TiN(110)/single-layer InSe contact; ML-r2SCAN+rVV10; unrelaxed W_sep 2.42 J/m^2
TaN(100)/single-layer MoS2 contact; ML-r2SCAN+rVV10; unrelaxed W_sep 1.63 J/m^2
graphite/single-layer α-In2Se3 (tetrahedral In down) contact; ML-r2SCAN+rVV10; unrelaxed W_sep 0.27 J/m^2
PtTe/single-layer ZrSe3 contact; ML-r2SCAN+rVV10; unrelaxed W_sep 0.35 J/m^2
Zn(0001)/single-layer Sb2Te3 contact; ML-r2SCAN+rVV10; unrelaxed W_sep 0.49 J/m^2
V(110)/single-layer GaS contact; ML-r2SCAN+rVV10; unrelaxed W_sep 4.53 J/m^2
monolayer BiOBr on TaN(100); ML-r2SCAN+rVV10; unrelaxed W_sep 0.87 J/m^2
As(0001)/single-layer SnSe2 contact; ML-r2SCAN+rVV10; unrelaxed W_sep 0.32 J/m^2
Pt3Sn(111)/single-layer GaS contact; ML-r2SCAN+rVV10; unrelaxed W_sep 0.42 J/m^2
Os(10-10)/single-layer SnSe2 contact; ML-r2SCAN+rVV10; unrelaxed W_sep 5.81 J/m^2
Ti2CCl2/single-layer MoSSe (S side down) contact; ML-r2SCAN+rVV10; unrelaxed W_sep 0.30 J/m^2
Bi(0001)/single-layer WS2 contact; ML-r2SCAN+rVV10; unrelaxed W_sep 0.28 J/m^2
PdTe2/single-layer PdSe2 contact; ML-r2SCAN+rVV10; unrelaxed W_sep 0.30 J/m^2
monolayer GeS on Ta(111); ML-r2SCAN+rVV10; unrelaxed W_sep 5.94 J/m^2
Ta(110)/single-layer antimonene contact; ML-r2SCAN+rVV10; unrelaxed W_sep 1.82 J/m^2
Ru(10-10)/single-layer Bi2Se3 contact; ML-r2SCAN+rVV10; unrelaxed W_sep 4.36 J/m^2